* Ca8Zr2Ag2Ge2Pd11 (space group Cmmm): ML-r²SCAN product of resistivity and electron mean free path along the least favourable axis 39 ×10⁻¹⁶ Ω m²
* Dy₇Ir₂Te₂ (space group Imm2, orthorhombic): ML-r²SCAN product of resistivity and electron mean free path along the least favourable axis 98 ×10⁻¹⁶ Ω m²
* SrMg₆Zn₁₅Ag₁₇ (space group P2₁/m, monoclinic): ML-r²SCAN product of resistivity and electron mean free path along the least favourable axis 18 ×10⁻¹⁶ Ω m²
* Dy₂O₃Pt₅ (space group P4/mnc, tetragonal): ML-r²SCAN product of resistivity and electron mean free path along the least favourable axis 84 ×10⁻¹⁶ Ω m²